Values estimated by a neural network for possibly hypothetical materials (not simulated directly)

ML-r2SCAN run on OsGaO4 in P2/c finished: E(lowest non-FM order) − E(FM) = -140 meV per magnetic atom
ML-r2SCAN+rVV10 run on RuMn3TiP4 in Cmcm finished: E(lowest non-FM order) − E(FM) = -34 meV per magnetic atom
ML-r2SCAN+U run on NdFe3V4O12 in Im-3 (remark: 4f moments left out) finished: E(lowest non-FM order) − E(FM) = -59 meV per magnetic atom
ML-r2SCAN+U run on WMnPb2O6 in Fm-3m finished: E(lowest non-FM order) − E(FM) = -9 meV per magnetic atom